Neural-network predictions for real and hypothetical materials (not first-principles results)

crystal	functional	remark	ideal work of separation with unrelaxed surfaces [J/m²]
Zr3Fe–a-Al2O3 interface	ML-DFT-r2SCAN	a learned potential made the glass	3.37
crystalline Ti3IrC4–a-Al2O3 interface	ML-DFT-r2SCAN	a learned potential made the glass	1.18
GaPd–a-SiO2 interface	ML-DFT-r2SCAN	a learned potential made the glass	0.08
crystalline Ta3TiN4–a-HfSiO4 interface	ML-DFT-r2SCAN	a learned potential made the glass	0.62
Mo3Zn–a-HfO2 interface, with 2 interfacial O atoms per nm²	ML-DFT-r2SCAN	a learned potential made the glass	2.60
crystalline WAuC2 on amorphous ZrO2	ML-DFT-r2SCAN	a learned potential made the glass	1.32
RuNi–a-HfSiO4 interface	ML-DFT-r2SCAN	a learned potential made the glass	1.05
Ti3Ru–a-SiO2 interface	ML-DFT-r2SCAN	a learned potential made the glass	3.02
Co3Ru–a-SiO2 interface	ML-DFT-r2SCAN	a learned potential made the glass	0.94
AgFe–a-Al2O3 interface, with 4.5 interfacial O atoms per nm²	ML-DFT-r2SCAN	a learned potential made the glass	2.02
crystalline HfMoCu2–a-HfSiO4 interface, with 4.5 interfacial O atoms per nm²	ML-DFT-r2SCAN	a learned potential made the glass	2.44
W3Ca on amorphous SiO2	ML-DFT-r2SCAN	a learned potential made the glass	2.26
crystalline Ta3Rh–a-Al2O3 interface, with 7 interfacial O atoms per nm²	ML-DFT-r2SCAN	a learned potential made the glass	2.08
PtY–a-ZrO2 interface	ML-DFT-r2SCAN	a learned potential made the glass	3.14
largely disordered LaW on amorphous Al2O3	ML-DFT-r2SCAN	a learned potential made the glass	3.49
Al3Mn–a-HfSiO4 interface, with 2 interfacial O atoms per nm²	ML-DFT-r2SCAN	a learned potential made the glass	1.32